Learned estimates of DFT results for possibly hypothetical materials (not first-principles results):

NaMg6N9 [P-62m]; ML-DFT (r2SCAN); mean atomic volume: 11.4 Å³ per atom
AlIn3Ag3 [#176]; ML-DFT (r2SCAN); imaginary part of the interband dielectric function at 0.5 eV: 157
AlAs0.5Sb0.5/AlAs0.5625P0.4375 heterostructure grown on InP(001); ML-HSE06 + SOC; predicted Eg(AlAs0.5Sb0.5): 1.55 eV
Cs3ZnCl5 [I4/mcm]; ML-r2SCAN+rVV10 shifted to the HSE06 gap; threshold energy for direct absorption of 1 per micrometer: 6.05 eV